Surrogate-model predictions

2H-tungsten disulfide, Ag–H complex (Ag_W–H_i)
functional: estimated HSE06
remark: shallow levels aren't counted
acceptor level (0/-1) below E_c: 1.14 eV

wurtzite GaN (space group P63mc), P on N's site next to Si on N's site
functional: estimated HSE06
remark: shallow levels aren't counted
donor level (+1/0) below E_c: 1.64 eV

4H-silicon carbide (space group P6_3mc, no. 186), Be–Mg complex (Be_C–Mg_Si)
functional: surrogate HSE06
remark: shallow levels aren't counted
donor level (+1/0) below E_c: 2.72 eV

beta-gallium oxide, La–Zr complex (La_Ga–Zr_Ga)
functional: surrogate HSE06
remark: shallow levels aren't counted
double donor level (+2/+1) below E_c: 3.86 eV